Surrogate-model predictions

Calculations on the trigonal ZrTe2 (0001)/cubic Cu3Au (111) interface with surrogate r2SCAN+rVV10 yield a work of separation of 0.97 J/m^2.
Calculations on the hexagonal BeO (11-20)/cubic Na2Se (110) interface with surrogate r2SCAN+rVV10 yield a work of separation of 0.36 J/m^2.
With surrogate r2SCAN+rVV10, we obtain for the tetragonal BaSrTi2O6 (110) [perovskite (100)]/tetragonal LaCuOS (001) interface a work of separation of 1.59 J/m^2.
Calculations on the tetragonal CuAu (110)/cubic LaPb3 (111) interface with surrogate r2SCAN+rVV10 yield a work of separation of 1.94 J/m^2.
With surrogate r2SCAN+rVV10, we obtain for the fcc Cu (111)/cubic TbHg (110) interface a work of separation of 2.57 J/m^2.
Calculations on the orthorhombic Ag3Sn (100)/tetragonal HfO2 (101) interface with surrogate r2SCAN+rVV10 (remark: this method failed a lab check: work of separation) yield a work of separation of 0.7 J/m^2.
Calculations on Pm-3m VRh3(110) on Cmcm Ta3N5(110) with surrogate r2SCAN+rVV10 (remark: this method failed a lab check: work of separation) yield a work of separation of 2.81 J/m^2.
With surrogate r2SCAN+rVV10, we obtain for the A15 Nb3Au (100)/columbite CaNb2O6 (010) interface (remark: this method failed a lab check: work of separation) a work of separation of 2.24 J/m^2.
Calculations on the cubic NiMnSb (100)/delafossite PtCoO2 (0001) interface with surrogate r2SCAN+rVV10 yield a work of separation of 5.02 J/m^2.
Calculations on the TiN (001)/Y2Si2O7 (110) interface with surrogate r2SCAN+rVV10 (remark: this method failed a lab check: a work of adhesion's change between two substrates) yield a work of separation of 0.95 J/m^2.
Calculations on the fcc Au (100)/tetragonal XeIF7 (001) interface with surrogate r2SCAN+rVV10 (remark: this method failed a lab check: work of separation) yield a work of separation of 0.22 J/m^2.
With surrogate r2SCAN+rVV10, we obtain for the Ca (001)/Ga-terminated Ti2GaC (0001) interface (remark: this method has passed no lab check, and failed one on pairs that react) a work of separation of 1.94 J/m^2.
Calculations on the cubic ScAl3 (111)/antifluorite Li2O (111) interface with surrogate r2SCAN+rVV10 (remark: this method failed a lab check: work of separation) yield a work of separation of 0.74 J/m^2.
With surrogate r2SCAN+rVV10, we obtain for the C15 YNi2 (100)/cubic Fe (100) interface a work of separation of 3.43 J/m^2.
Calculations on the cubic Rb2Te (110)/cubic ScNiSb (110) interface with surrogate r2SCAN+rVV10 yield a work of separation of 0.81 J/m^2.
Calculations on the cubic C (100)/orthorhombic FeP2 (101) interface with surrogate r2SCAN+rVV10 yield a work of separation of 5.25 J/m^2.
Calculations on Fm-3m PtSn2(111) on P4/nmm PbClF(001) with surrogate r2SCAN+rVV10 (remark: this method failed a lab check: work of separation) yield a work of separation of 0.28 J/m^2.
Calculations on the tetragonal MnAl (001)/orthorhombic Y3GaO6 (110) interface with surrogate r2SCAN+rVV10 (remark: this method failed a lab check: work of separation) yield a work of separation of 1.31 J/m^2.
Calculations on the tetragonal InGaP2 (112) [zincblende (110)]/rhombohedral KTbS2 (10-14) interface with surrogate r2SCAN+rVV10 yield a work of separation of 0.54 J/m^2.
With surrogate r2SCAN+rVV10, we obtain for the orthorhombic IrGe (101)/fcc Au (110) interface a work of separation of 2.4 J/m^2.
With surrogate r2SCAN+rVV10, we obtain for P-6m2 WN(10-10) on Fd-3m ZnRh2O4(110) (remark: this method failed a lab check: work of separation) a work of separation of 2.08 J/m^2.
Calculations on Pm-3m ZrIr3(100) on P63/mmc Ru(0001) with surrogate r2SCAN+rVV10 yield a work of separation of 5.35 J/m^2.
Calculations on the cubic TiIr3 (100)/tetragonal AlInAs2 (001) [zincblende (100)] interface with surrogate r2SCAN+rVV10 (remark: this method failed a lab check: work of separation) yield a work of separation of 2.61 J/m^2.
Calculations on the β′-TaRu (101)/hexagonal Pd2Si (10-10) interface with surrogate r2SCAN+rVV10 yield a work of separation of 3.88 J/m^2.